Formula & Space group & Theory & Electronic polarizability α$_e$ [Å³ per formula unit] \\
\hline
Ga3BiTe4S2O20 & P-1 & ML-HSE06 hybrid DFT & 40.6 \\
S$_7$TiV$_2$ & No. 205 & ML-HSE06 hybrid DFT & 36.2 \\
BaGe2O4 & P-1 & ML-HSE06 hybrid DFT & 12.1 \\
O$_{11}$Ti$_4$Y$_2$ & No. 15 & ML-HSE06 hybrid DFT & 25.5 \\
CuO$_3$S & No. 20 & ML-HSE06 hybrid DFT & 7.0 \\
manganese dihydride & No. 166 & ML-r2SCAN+U+rVV10 and HSE06 & 3.90 \\
CsIO$_6$Sn & No. 147 & ML-r2SCAN meta-GGA & 15.4 \\
calcium molybdate & No. 88 & ML-HSE06 hybrid DFT & 8.7 \\
Hf$_2$O$_{10}$SeW & No. 156 & ML-r2SCAN meta-GGA & 21.6 \\
Al$_2$AsLiP$_2$ & No. 14 & ML-HSE06 hybrid DFT & 19.9 \\
rhodium vanadate & No. 13 & ML-r2SCAN+U and HSE06 & 10.9 \\